Estimated by a model fitted to DFT

low quartz (silicon dioxide), potassium–barium complex (K<sub>i</sub>–Ba<sub>Si</sub>) | ML-estimated DFT-HSE06 | pairing energy (E<sub>F</sub> at the CBM, positive = bound) 0.35 eV
diamond cubic Si in Fd-3m, P on Si's site next to interstitial Li | ML-estimated DFT-HSE06 | pairing energy ((P<sub>Si</sub>-Li<sub>i</sub>)<sup>2+</sup> formed from P<sub>Si</sub><sup>1+</sup> + Li<sub>i</sub><sup>1+</sup>, positive = bound) -0.55 eV
HfO2 in Pca21, As on O's site next to Ca on Hf's site | ML-DFT-HSE06 | pairing energy (E<sub>F</sub> at midgap, positive = bound) -0.31 eV
beta-gallia, titanium–tantalum complex (TiGa–TaGa) | ML-predicted DFT-HSE06 | pairing energy ((Ta<sub>Ga</sub>-Ti<sub>Ga</sub>)<sup>3+</sup> formed from Ta<sub>Ga</sub><sup>2+</sup> + Ti<sub>Ga</sub><sup>1+</sup>, positive = bound) -0.61 eV
cubic diamond (carbon), nitrogen–aluminum complex (N<sub>i</sub>–Al<sub>C</sub>) | estimated DFT-HSE06 | pairing energy ((Al<sub>C</sub>-N<sub>i</sub>)<sup>2-</sup> formed from Al<sub>C</sub><sup>1-</sup> + N<sub>i</sub><sup>1-</sup>, positive = bound) -0.14 eV
wurtzite gallium(III) nitride in P6<sub>3</sub>mc, no. 186, nickel–tantalum complex (Ni<sub>i</sub>–Ta<sub>Ga</sub>) | ML-DFT-HSE06 | pairing energy ((Ta<sub>Ga</sub>-Ni<sub>i</sub>)<sup>1+</sup> formed from Ta<sub>Ga</sub><sup>1+</sup> + Ni<sub>i</sub><sup>0</sup>, positive = bound) 0.41 eV
4H-silicon carbide, chlorine–arsenic complex (ClSi–AsSi) | surrogate DFT-HSE06 | pairing energy ((As<sub>Si</sub>-Cl<sub>Si</sub>)<sup>1+</sup> formed from As<sub>Si</sub><sup>1+</sup> + Cl<sub>Si</sub><sup>0</sup>, positive = bound) 0.38 eV
bixbyite indium sesquioxide in Ia-3, no. 206, nitrogen–chlorine complex (NO–ClO) | surrogate DFT-HSE06 | pairing energy ((Cl<sub>O</sub>-N<sub>O</sub>)<sup>0</sup> formed from Cl<sub>O</sub><sup>1+</sup> + N<sub>O</sub><sup>1-</sup>, positive = bound) 0.59 eV
m-zirconium oxide, zinc–magnesium complex (ZnZr–MgZr) | surrogate DFT-HSE06 | pairing energy (E<sub>F</sub> at the CBM, positive = bound) -0.53 eV
alpha-aluminium oxide in R-3c, no. 167, tellurium–gallium complex (TeO–GaAl) | ML-estimated DFT-HSE06 | pairing energy (E<sub>F</sub> at the CBM, positive = bound) 1.04 eV
rutile titania in P4<sub>2</sub>/mnm, no. 136, sodium–sodium complex (NaTi–NaTi) | ML-DFT-HSE06 | pairing energy (neutral pair from neutral constituents, positive = bound) 0.88 eV
HZO (HfZrO<sub>4</sub>) in Pc, no. 7, tantalum–potassium complex (TaZr–KZr), alloy in an ordered configuration | ML-DFT-HSE06 | pairing energy ((K<sub>Zr</sub>-Ta<sub>Zr</sub>)<sup>3+</sup> formed from K<sub>Zr</sub><sup>2+</sup> + Ta<sub>Zr</sub><sup>1+</sup>, positive = bound) -0.04 eV
boron nitride (BN) in F-43m, no. 216, scandium–arsenic complex (ScB–AsB) | ML-DFT-HSE06 | pairing energy ((As<sub>B</sub>-Sc<sub>B</sub>)<sup>0</sup> formed from As<sub>B</sub><sup>0</sup> + Sc<sub>B</sub><sup>0</sup>, positive = bound) 0.31 eV
wurtzite aluminum nitride, chromium–tin complex (Cr<sub>i</sub>–Sn<sub>Al</sub>) | surrogate DFT-HSE06 | pairing energy ((Sn<sub>Al</sub>-Cr<sub>i</sub>)<sup>4+</sup> formed from Sn<sub>Al</sub><sup>1+</sup> + Cr<sub>i</sub><sup>3+</sup>, positive = bound) -1.73 eV
rock-salt magnesia, nickel–boron complex (Ni<sub>i</sub>–B<sub>Mg</sub>) | estimated DFT-HSE06 | pairing energy (neutral pair from neutral constituents, positive = bound) 1.8 eV
IGZO (InGaZnO<sub>4</sub>) in P2/m, no. 10, tungsten–fluorine complex (WIn–FO), alloy in an ordered configuration | ML-estimated DFT-HSE06 | pairing energy ((F<sub>O</sub>-W<sub>In</sub>)<sup>4+</sup> formed from F<sub>O</sub><sup>1+</sup> + W<sub>In</sub><sup>3+</sup>, positive = bound) -0.91 eV
diamond-cubic Ge in Fd-3m, interstitial Li next to interstitial Ni | estimated DFT-HSE06 | pairing energy (E<sub>F</sub> at the CBM, positive = bound) 0.11 eV